ML-r2SCAN+rVV10 predicts that the V2GaC(0001) (P63/mmc)/Pt(111) (Fm-3m) interface (remark: this method failed a lab check) has a work per unit area to separate the interface into two free surfaces of 6.21 J/m².

ML-r2SCAN+rVV10 gives the NbGa3(112) (I4/mmm)/AgScSe2(10-14) (P-3m1) interface (remark: this method failed a lab check) a work per unit area to separate the interface into two free surfaces of 1.33 J/m².

ML-r2SCAN+rVV10 predicts that the Zr2InN(0001) (P63/mmc)/MgTe2(100) (Pa-3) interface (remark: this method failed a lab check) has a work per unit area to separate the interface into two free surfaces of 2.75 J/m².

ML-r2SCAN+rVV10 predicts that R-3m Sr3P2O8(01-12) on Fd-3m Ge(110) (remark: this method failed a lab check) has a work per unit area to separate the interface into two free surfaces of 0.70 J/m².

ML-r2SCAN+rVV10 predicts that Fm-3m Cu(110) on I-42d CuGaS2(110) (remark: this method failed a lab check) has a work per unit area to separate the interface into two free surfaces of 1.61 J/m².

ML-r2SCAN+rVV10 predicts that the Ag(111) (Fm-3m)/Nb3B4(011) (Immm) interface (remark: this method failed a lab check) has a work per unit area to separate the interface into two free surfaces of 2.73 J/m².

ML-r2SCAN+rVV10 gives the KDyS2(10-14) (R-3m)/MgF2(101) (P42/mnm) interface, coincidence cell 2 (remark: this method failed a lab check) a work per unit area to separate the interface into two free surfaces of 0.59 J/m².

ML-r2SCAN+rVV10 gives the FeNi3(110) (Pm-3m)/Ta2O5(100) (C2/c) interface, coincidence cell 2 (remark: this method failed a lab check) a work per unit area to separate the interface into two free surfaces of 1.63 J/m².

ML-r2SCAN+rVV10 gives Cmcm CrB(010) on Pnma GeSe(100) (remark: this method failed a lab check) a work per unit area to separate the interface into two free surfaces of 2.53 J/m².

ML-r2SCAN+rVV10 gives the LaOBr(001) (P4/nmm)/MgAl2O4(110) (Fd-3m) interface (remark: this method failed a lab check) a work per unit area to separate the interface into two free surfaces of 0.45 J/m².

ML-r2SCAN+rVV10 gives the KYS2(10-11) (R-3m)/BaSnO3(110) (Pm-3m) interface, coincidence cell 3 (remark: this method failed a lab check) a work per unit area to separate the interface into two free surfaces of 0.93 J/m².

ML-r2SCAN+rVV10 gives the CaZn2P2(0001) (P-3m1)/KCl(110) (Fm-3m) interface, coincidence cell 2 (remark: this method failed a lab check) a work per unit area to separate the interface into two free surfaces of 0.40 J/m².

ML-r2SCAN+rVV10 predicts that the BN(0001) (P63/mmc)/Ag2BaGeS4(100) (I-42m) interface (remark: this method failed a lab check) has a work per unit area to separate the interface into two free surfaces of 0.26 J/m².

ML-r2SCAN+rVV10 predicts that the Ni3C(10-14) (R-3c)/CdTe(110) (F-43m) interface (remark: this method failed a lab check) has a work per unit area to separate the interface into two free surfaces of 1.98 J/m².

ML-r2SCAN+rVV10 gives R-3m KNdS2(10-14) on P42/mnm NiF2(100) (remark: this method failed a lab check) a work per unit area to separate the interface into two free surfaces of 0.71 J/m².

ML-r2SCAN+rVV10 predicts that the Y3Ge5(010) (Fdd2)/HfS2(0001) (P-3m1) interface (remark: this method failed a lab check) has a work per unit area to separate the interface into two free surfaces of 0.81 J/m².